Formula  Space group  System  Method  Remark  Result
melt-quenched amorphous Sn52Te33Se15  -  -  ML-r2SCAN with HSE06's shift  a learned potential made the glass; this method failed a lab check  predicted optical band gap Eg from the Tauc plot 0.44 eV
BaNbV2O8  P-3m1, no. 164  -  ML-r2SCAN+U  -  ΔEf -2.81 eV/atom
Hf3Ti3SnAu  Pm-3, no. 200  -  ML-r2SCAN  -  bare plasma frequency ωpl 2.38 eV
Ta7Al3N2  Cmmm  (001) surface  ML-r2SCAN  -  workfunction 4.13 eV
Cs2PtC2 (10-10)/La4Ti3O12 (10-14) heterointerface  -  -  ML-r2SCAN+rVV10 with HSE06 band edges  -  valence-band edge of the film above that of the substrate 2.67 eV
Nb19AlNi28Ge22  Fmmm  -  ML-r2SCAN  -  shear modulus μ 95 GPa
CaHfO3/NaSbO3 heterojunction on a (001) SrTiO3 substrate  -  -  an ML model of a dielectric-dependent hybrid + spin-orbit coupling  this method failed a lab check  valence-band edge of the first layer above that of the second layer 0.54 eV
TaRh3 contact to Si (001)  -  -  ML-r2SCAN with HSE06 band edges  this method failed a lab check  ΦBn 0.60 eV
HfCoO2(100) slab  Amm2, no. 38  -  ML-r2SCAN  -  workfunction 3.86 eV
CaTcO4  I41/a  at 300 K  ML-r2SCAN+U  -  isotopically pure κph 2.72 W/(m·K)
TaSnHf  Fddd  -  ML-r2SCAN  -  ΔEf -0.24 eV/atom
Ti2IrRh3(0001) slab  P63/mmc, no. 194  -  ML-r2SCAN  -  surface formation energy 2.26 J/m2
Ca6Sn2O  Fm-3m, no. 225  hydrogen interstitial  an ML model of the study of a defect (r2SCAN, against HSE06's band edges)  further charges may be stable  E_form (mid-gap Fermi level, growth conditions favoring the defect) 0.32 eV
CuAu3 (110)/LiC (112), fit 4  -  -  ML-r2SCAN+rVV10 with HSE06 band edges  this method failed a lab check  ΦBn 1.13 eV
Sr5Cu12GeSi6Se24  C2, no. 5  -  ML-r2SCAN+rVV10  -  me* 0.44 m_e
La2ScTaO7  Imma, no. 74  -  ML-r2SCAN  without LO-TO splitting  ω_max(Γ) 810 cm^-1